Estimates for ideal, clean interfaces

At the ML-r2SCAN+rVV10 level, cubic VFeSb(100) deposited on tetragonal AgLaOS(102) shows a work of separation (WoS) of 2 J/m2.
According to ML-r2SCAN+rVV10, P-3m1 TiTe2(0001) on I-42d CuGaS2(110) (remark: this method failed a lab check: work of separation) has a work of separation (WoS) of 0.2 J/m2.
According to ML-r2SCAN+rVV10, P42/mnm RuO2(100) on P4/mbm V3B2(100) has a work of separation (WoS) of 5.7 J/m2.
According to ML-r2SCAN+rVV10, cubic KZnF3(110) deposited on cubic ZnAl2O4(110) has a work of separation (WoS) of 2.2 J/m2.
At the ML-r2SCAN+rVV10 level, tetragonal InGaP2(112) [zincblende (110)] deposited on cubic ScAuSn(110) shows a work of separation (WoS) of 1.5 J/m2.
According to ML-r2SCAN+rVV10, tetragonal FePd(001) deposited on cubic Ge(100) (remark: this method failed a lab check: work of separation) has a work of separation (WoS) of 2.9 J/m2.
At the ML-r2SCAN+rVV10 level, rhombohedral NaInS2(10-14) deposited on cubic Mg2Ge(111) shows a work of separation (WoS) of 0.8 J/m2.
According to ML-r2SCAN+rVV10, cubic NiSi2(110) deposited on orthorhombic K2Se3(100) (remark: this method failed a lab check: work of separation) has a work of separation (WoS) of 0.8 J/m2.
At the ML-r2SCAN+rVV10 level, hexagonal LaCu2(10-11) deposited on tetragonal Zr3Ge(100) shows a work of separation (WoS) of 2.5 J/m2.
At the ML-r2SCAN+rVV10 level, a Ca(001) coating on MoSi2(001) (remark: this method has passed no lab check, and failed one on pairs that react) shows an interfacial cleavage energy of 2.5 J/m2.
At the ML-r2SCAN+rVV10 level, cubic Pt(111) deposited on cubic TiIr3(111) shows a work of separation (WoS) of 5.2 J/m2.
At the ML-r2SCAN+rVV10 level, Os(0001) on TaB(101) (CrB structure) (remark: this method has passed no lab check, and failed one on pairs that react) shows an interfacial cleavage energy of 5.2 J/m2.